Surrogate-model predictions

compound & symmetry & system & method & remark & result \\
\hline
4H-SiC & P63mc & Ca on Si's site next to a vacancy of Si & estimated HSE06 hybrid DFT & - & pair binding energy (Ca$_{\mathrm{Si}}$′ + V$_{\mathrm{Si}}$′ → (Ca$_{\mathrm{Si}}$–V$_{\mathrm{Si}}$)′′, energy cost of separating the pair) 0.95 eV \\
monoclinic HfO2 & P21/c & C on Hf's site next to F on O's site & surrogate HSE06 hybrid DFT & shallow levels aren't counted & trap level E$_t$ − E$_v$ (3-/-) 4.72 eV \\
GaN (gallium nitride) & - & (Na$_{\mathrm{i}}$–O$_{\mathrm{i}}$) defect complex & ML-predicted HSE06 hybrid DFT & shallow levels aren't counted & trap level E$_t$ − E$_v$ (-/+) 2.17 eV \\
Si & - & (Al$_{\mathrm{Si}}$–Zn$_{\mathrm{Si}}$) defect complex & ML-predicted HSE06 hybrid DFT & - & pair binding energy (Al$_{\mathrm{Si}}$′ + Zn$_{\mathrm{Si}}^{×}$ → (Al$_{\mathrm{Si}}$–Zn$_{\mathrm{Si}}$)′, energy cost of separating the pair) 0.89 eV \\